Predictions of a model fitted to DFT for materials that may not exist (not first-principles results):

Compound, Space group, Case, Theory, E_surf [J m⁻²]
Sc8Mn9WB36(0001), "R-3m, No. 166", -, ML-DFT-r2SCAN, 3.0
Ba2AuSb(230), "Pmn21, No. 31", -, ML-r2SCAN+rVV10, 0.6
Li2SrBi2, P4/nmm, (112) surface, ML-r2SCAN+rVV10, 0.6
MnCa(11-20), "P-6m2, No. 187", -, ML-DFT-r2SCAN, 0.7
MgIrBi(100), "F-43m, No. 216", -, ML-r2SCAN+rVV10, 1.2
SiIF3(111), "Cmc21, No. 36", -, ML-r2SCAN+rVV10, 0.1
Sr6NiIr(131), "C2/m, No. 12", -, ML-r2SCAN+rVV10, 0.5
Mn4AgCd3(110), "P4/mmm, No. 123", -, ML-DFT-r2SCAN, 1.1
LiBiTe2, C2/c, (13-1) surface, ML-DFT-r2SCAN, 0.2
Be5RuPd2N(118), "I-4m2, No. 119", -, ML-DFT-r2SCAN, 2.0
C12H19BiN2O4S(100), "Pc, No. 7", -, ML-r2SCAN+rVV10, 0.1
Hf3Sc5In3NiPt12(110), "P4/mmm, No. 123", -, ML-DFT-r2SCAN, 1.4